Predictions of a model fitted to DFT for known or invented materials.

Task: estimate the ML-r²SCAN+rVV10 result for CsI in Cmcm.
Answer: single-crystal elastic constant C66 6.0 GPa

Q: What does ML-r²SCAN give for TmPdGa2 in Cmcm?
A: The single-crystal elastic constant C66 is 43.9 GPa.

Q: What does ML-r²SCAN+U give for KNaMnO2 in C2/m?
A: The single-crystal elastic constant C66 is 20.0 GPa.

Task: estimate the ML-r²SCAN+rVV10 result for CsSiTaS5 in P-1.
Answer: single-crystal elastic constant C66 11.3 GPa

Q: What does ML-r²SCAN give for SrSi3Ag12Pd6 in Ima2?
A: The single-crystal elastic constant C66 is 30.4 GPa.

Task: estimate the ML-r²SCAN+U result for HoIr2O6 in P-1.
Answer: single-crystal elastic constant C66 73.3 GPa

Task: estimate the ML-r²SCAN result for Ca3Ni4Sn4 in Immm.
Answer: single-crystal elastic constant C66 31.1 GPa

Q: What does ML-r²SCAN give for NaIO4 in P21/c?
A: The single-crystal elastic constant C66 is 15.0 GPa.

Task: estimate the ML-r²SCAN result for La2Ru2GeP in P4mm.
Answer: single-crystal elastic constant C66 92.7 GPa

Q: What does ML-r²SCAN give for Zn3In2O4 in I-4m2?
A: The single-crystal elastic constant C66 is 31.4 GPa.

Q: What does ML-r²SCAN+rVV10 give for SrSi2Se6 in Cmc21?
A: The single-crystal elastic constant C66 is 10.2 GPa.

Q: What does ML-r²SCAN give for Sc2RhSn in P21/m?
A: The single-crystal elastic constant C66 is 56.8 GPa.

Task: estimate the ML-r²SCAN result for Ta9V12Fe2Sn2 in P2/m.
Answer: single-crystal elastic constant C66 71.9 GPa

Q: What does ML-r²SCAN give for Ga5Ni7 in Cmmm?
A: The single-crystal elastic constant C66 is 87.9 GPa.

Q: What does ML-r²SCAN give for CaVO6 in P4/mmm?
A: The single-crystal elastic constant C66 is 29.7 GPa.

Q: What does ML-r²SCAN give for ordered YHfScTe2.5S2.5 in C2?
A: The single-crystal elastic constant C66 is 28.4 GPa.